Estimated by a model fitted to DFT

surrogate r²SCAN+rVV10 gives tetragonal InGaAs2 (100) [zincblende (110)] on orthorhombic AlInN2 (100) [wurtzite (11-20)] an ideal work of separation (W_sep) of 1.28 J/m².
surrogate r²SCAN+rVV10 predicts that I4/mmm WSi2(110) on Pmmn Cu3Al(100) has an ideal work of separation (W_sep) of 3.57 J/m².
surrogate r²SCAN+rVV10 gives Fd-3m HfW2(110) on P3121 Te(10-10) (remark: this method failed a lab check: work of separation) an ideal work of separation (W_sep) of 3.35 J/m².
surrogate r²SCAN+rVV10 predicts that tetragonal BaS3 (100) on orthorhombic SrCaGe (001) has an ideal work of separation (W_sep) of 1.94 J/m².
surrogate r²SCAN+rVV10 gives rutile IrO2 (110) on cubic NdSe (100) an ideal work of separation (W_sep) of 3.1 J/m².
surrogate r²SCAN+rVV10 predicts that rhombohedral LaAlO3 (0001) on rhombohedral MgB9N (0001) has an ideal work of separation (W_sep) of 1.76 J/m².
surrogate r²SCAN+rVV10 gives Os (0001) on MoO2 (100) (remark: this method has passed no lab check, and failed one on pairs that react) a separation work of 2.13 J/m².
surrogate r²SCAN+rVV10 gives Fd-3m HfMo2(110) on Pm-3n Nb3Au(100) an ideal work of separation (W_sep) of 4.7 J/m².
surrogate r²SCAN+rVV10 gives hexagonal Y5Ge3 (0001) on hexagonal Nb2AlC (0001) an ideal work of separation (W_sep) of 3.56 J/m².
surrogate r²SCAN+rVV10 gives rhombohedral Ni3S2 (01-12) on cubic Rb2PbCl6 (110) (remark: this method failed a lab check: work of separation) an ideal work of separation (W_sep) of 0.91 J/m².
surrogate r²SCAN+rVV10 gives orthorhombic Co2Si (100) on monoclinic TaS3 (10-1) an ideal work of separation (W_sep) of 2.04 J/m².
surrogate r²SCAN+rVV10 predicts that cubic TiN (100) on cubic NbRuSb (100) (remark: this method failed a lab check: work of separation) has an ideal work of separation (W_sep) of 1.97 J/m².